compound	symmetry	case	functional	remark	result
SnHCN3	Cc	-	ML-r2SCAN + spin-orbit coupling	-	electronic band gap at the r2SCAN+SOC level 2.73 eV
Sr2Ga8Ge9Pd3	C2/m	-	ML-r²SCAN	-	plasmonic quality factor −ε_1/ε_2 at 633 nm 0.04
lead indium niobium oxide (Pb2InNbO6)	P2_1/c	-	ML-r2SCAN+U	-	vibrational free energy at 100 K 47.2 meV per atom
lanthanum cobalt sulfide (La5Co5S2)	C2/m	-	ML-r2SCAN+rVV10	-	predicted band gap with SOC 0.00 eV
Sc2GeTe4	C2/m	Mg on Ge's site	ML-r2SCAN+rVV10 with HSE06 band edges	further charges may be stable	(0/1−) acceptor level below the conduction band 0.01 eV
Zn4S2InGa	P-6m2	-	ML-r²SCAN	-	figure of merit ρ_0λ 25.3 ×10⁻¹⁶ Ω m²
silver rhodium telluride (Ag3Rh3Te8)	P6_3/mcm	-	ML-r²SCAN	-	ρ_calc 7.70 g/cm3
CaPa5Se6	C2/m	-	ML-r2SCAN+rVV10	-	imaginary dielectric function ε_2 (interband only) at 1.5 eV 13.0